Estimates for ideal, clean interfaces

Within surrogate r2SCAN+rVV10, Rh(001) on Bi2O3(−101) (bismite structure) (remark: this method failed a lab check: a work of adhesion's change between two substrates) is found to have an interfacial work of separation of 1.48 J m-2.
Within surrogate r2SCAN+rVV10, an orthorhombic CaTi2O4(001)/rhombohedral ZnGeO3(0001) junction (remark: this method failed a lab check: work of separation) is found to have an interfacial work of separation of 1.98 J m-2.
Within surrogate r2SCAN+rVV10, Pbcn FeAl3Si2(001) on Pnnm OsP2(101) (remark: this method failed a lab check: work of separation) is found to have an interfacial work of separation of 3.13 J m-2.
Within surrogate r2SCAN+rVV10, Pm-3n V3Sb(111) on Im-3m Fe(110) is found to have an interfacial work of separation of 4.6 J m-2.
a cubic HfN(100)/tetragonal TiGa3(112) junction was studied in surrogate r2SCAN+rVV10, where its interfacial work of separation equals 2.02 J m-2.
Within surrogate r2SCAN+rVV10, a CsCl-type HoHg(111)/hexagonal HfB2(10-11) junction is found to have an interfacial work of separation of 2.79 J m-2.
a trigonal MgCl2(0001)/ε-ZnO2H2(010) junction was studied in surrogate r2SCAN+rVV10, where its interfacial work of separation equals 0.22 J m-2.
Within surrogate r2SCAN+rVV10, Im-3m Nb(110) on I4/mcm Hf2Si(101) is found to have an interfacial work of separation of 3.77 J m-2.